{"formula": "La12Zn2Sn15Au4", "sg": "P4, tetragonal", "case": "(001) surface plane", "xc": "ML-r2SCAN meta-GGA", "workfunction [eV]": 3.91}
{"formula": "amorphous Sb28Zn13S25Se34", "xc": "ML-r2SCAN meta-GGA", "remark": "a learned potential made the glass", "low-frequency dielectric constant": 20.9}
{"formula": "Ga2LaZn4", "sg": "Immm, orthorhombic", "xc": "ML-r2SCAN meta-GGA", "shear modulus [GPa]": 45.2}
{"formula": "Tl3TaO4", "sg": "P63, hexagonal", "xc": "ML-r2SCAN meta-GGA", "predicted bandgap energy [eV]": 3.07}
{"formula": "V3Ni4AgO12", "sg": "P-3c1, trigonal", "xc": "ML-r2SCAN+U", "bulk modulus [GPa]": 165}
{"formula": "CBr3", "sg": "P63/m, hexagonal", "case": "(10-11) surface plane", "xc": "ML-r2SCAN+rVV10", "surface formation energy [J/m²]": 0.11}
{"formula": "Be3Sc2Se6", "sg": "R3, rhombohedral", "case": "Se(Be) defect, in the growth that favours it most", "xc": "ML-r2SCAN+rVV10 with HSE06 band edges", "remark": "further charges may be stable", "ΔH_f (E_F = E_VBM + E_g/2) [eV]": 1.56}
{"formula": "Na2Li14Pb3O14", "sg": "Immm, orthorhombic", "xc": "ML-r2SCAN meta-GGA", "remark": "without LO-TO splitting", "ω_max(Γ) [1/cm]": 660}
{"formula": "melt-quenched amorphous Se0.64Ge0.19Sb0.17", "xc": "ML-HSE06 hybrid DFT", "remark": "a learned potential made the glass", "predicted electronic band gap ignoring tail states [eV]": 2.21}
{"formula": "Cu16Se4S3O9", "sg": "Fm-3m, cubic", "xc": "ML-r2SCAN meta-GGA", "enthalpy of formation [eV/atom]": -0.47}
{"formula": "Cs2Al2O(AsO4)2", "sg": "P-1, triclinic", "xc": "ML-r2SCAN meta-GGA", "enthalpy of formation [eV/atom]": -2.27}
{"formula": "GaAl3O6", "sg": "R-3, rhombohedral", "case": "Mg(Al) defect", "xc": "ML-r2SCAN with HSE06 band edges", "remark": "further charges may be stable", "acceptor level (0/-1) above E_v [eV]": 1.45}
{"formula": "melt-quenched amorphous S0.4As0.32Se0.25Sb0.03", "xc": "ML-HSE06 hybrid DFT", "remark": "a learned potential made the glass", "predicted electronic band gap ignoring tail states [eV]": 2.39}
{"formula": "Ba4La2RuBO12", "sg": "C2/m, monoclinic", "case": "Ru_B + B_Ru antisite pair, charge: 0", "xc": "ML-r2SCAN meta-GGA", "total energy change on exchanging the positions of two nearby atoms [eV]": 1.70}
{"formula": "FeCo6Ag3", "sg": "P21/m, monoclinic", "case": "(100) surface plane", "xc": "ML-RPBE", "RPBE ΔE_ads(*O) [eV]": 0.66}
{"formula": "Al3Zn7Cd2In3Se6S12", "sg": "R3m, rhombohedral", "case": "at 300 K", "xc": "ML-r2SCAN meta-GGA", "isotopically pure lattice thermal conductivity [W/m·K]": 5.7}